Zr6ZnIn in Pm-3 by ML-r2SCAN meta-GGA → room-temperature resistivity 52 micro-ohm cm
PdVSe5 in Cmcm by ML-PBEsol+SOC → room-temperature resistivity 50 micro-ohm cm
tetragonal Fe3Mn12W in P-4 by ML-DFT (PBEsol) → room-temperature resistivity 125 micro-ohm cm
rhombohedral PoTe3Tl2 in R-3m by ML-r2SCAN meta-GGA → room-temperature resistivity 76 micro-ohm cm